According to ML-r2SCAN, SrAu4Mg2 (Pbcn, orthorhombic) has an electron-phonon resistivity at 300 K of 16.9 μΩ·cm.

According to ML-r2SCAN, Sr2Fe2Ga (P-3, trigonal) has an electron-phonon resistivity at 300 K of 71 μΩ·cm.

At the ML-PBEsol level, Ba3Y2AlIn4Pd (R3m, rhombohedral) shows an electron-phonon resistivity at 300 K of 107 μΩ·cm.

At the ML-PBEsol level, Ti6NbPd5 (Immm, orthorhombic) shows an electron-phonon resistivity at 300 K of 61 μΩ·cm.

According to ML-PBEsol, Pm5In2C3 (R-3m) has an electron-phonon resistivity at 300 K of 90 μΩ·cm.

At the ML-PBEsol level, ordered CoAl0.5Ga0.5 (Fm-3m, cubic) shows an electron-phonon resistivity at 300 K of 5.1 μΩ·cm.

At the ML-r2SCAN level, Sm3Co2Mn4 (P2, monoclinic) shows an electron-phonon resistivity at 300 K of 171 μΩ·cm.

According to ML-r2SCAN, SrNi2B (Pmmn) has an electron-phonon resistivity at 300 K of 15.0 μΩ·cm.

According to ML-r2SCAN, Hf8N5 (P-4m2, tetragonal) has an electron-phonon resistivity at 300 K of 57 μΩ·cm.

At the ML-r2SCAN level, Ti2ZnN (P6_3/mmc, hexagonal) shows an electron-phonon resistivity at 300 K of 34.0 μΩ·cm.

According to ML-r2SCAN, Lu5Sb2Te6Pt (P-3m1, trigonal) has an electron-phonon resistivity at 300 K of 75 μΩ·cm.

According to ML-r2SCAN, Ca4Ta (C2/m, monoclinic) has an electron-phonon resistivity at 300 K of 50 μΩ·cm.

At the ML-r2SCAN level, Ta3V7Mo3Se8S18 (P-43m, cubic) shows an electron-phonon resistivity at 300 K of 142 μΩ·cm.

At the ML-r2SCAN level, Co5IrAl6 (Cmmm, orthorhombic) shows an electron-phonon resistivity at 300 K of 6.0 μΩ·cm.

At the ML-r2SCAN level, Nb4ZrC4 (C2/m, monoclinic) shows an electron-phonon resistivity at 300 K of 27.5 μΩ·cm.

According to ML-PBEsol + SOC, Ni2CuFe (P4/mmm, tetragonal) has an electron-phonon resistivity at 300 K of 3.20 μΩ·cm.

At the ML-r2SCAN level, Pr14TaGa9Ge16 (P4/mmm, tetragonal) shows an electron-phonon resistivity at 300 K of 70 μΩ·cm.

According to ML-r2SCAN, La6TaSn4Ir2 (P-4, tetragonal) has an electron-phonon resistivity at 300 K of 249 μΩ·cm.

At the ML-r2SCAN level, ThPd2Ga2 (I4/mmm, tetragonal) shows an electron-phonon resistivity at 300 K of 30.4 μΩ·cm.

At the ML-r2SCAN level, CrNiB3 (Cmcm, orthorhombic) shows an electron-phonon resistivity at 300 K of 25.1 μΩ·cm.

According to ML-r2SCAN, TiMoAl2 (Pmmm) has an electron-phonon resistivity at 300 K of 18.6 μΩ·cm.

At the ML-PBEsol + SOC level, YTe2 (P4/nmm) shows an electron-phonon resistivity at 300 K of 26.8 μΩ·cm.

At the ML-r2SCAN level, LaBaGa5 (P4/mmm, tetragonal) shows an electron-phonon resistivity at 300 K of 51 μΩ·cm.

According to ML-r2SCAN, Hf12Zn3P4RuN3 (Pm-3m, cubic) has an electron-phonon resistivity at 300 K of 78 μΩ·cm.

At the ML-r2SCAN level, Dy3NSe2 (Pmc2_1, orthorhombic) shows an electron-phonon resistivity at 300 K of 79 μΩ·cm.

At the ML-r2SCAN level, BaSr2Mg2ZnAu3 (P2_13, cubic) shows an electron-phonon resistivity at 300 K of 54 μΩ·cm.

At the ML-PBEsol level, Zn7Ga3CoNi9 (P31c, trigonal) shows an electron-phonon resistivity at 300 K of 11.5 μΩ·cm.

According to ML-PBEsol, LuGe3 (Pm-3m, cubic) has an electron-phonon resistivity at 300 K of 19.5 μΩ·cm.

According to ML-PBEsol + SOC, Sc5As4Ru5N4 (I4/mmm, tetragonal) has an electron-phonon resistivity at 300 K of 47 μΩ·cm.

According to ML-r2SCAN, ScBe6Ru4 (I-4m2) has an electron-phonon resistivity at 300 K of 45.5 μΩ·cm.

At the ML-r2SCAN level, CaAu2Rh (Pnma, orthorhombic) shows an electron-phonon resistivity at 300 K of 36.5 μΩ·cm.

At the ML-r2SCAN level, LiSrGe2 (Pnma) shows an electron-phonon resistivity at 300 K of 35.3 μΩ·cm.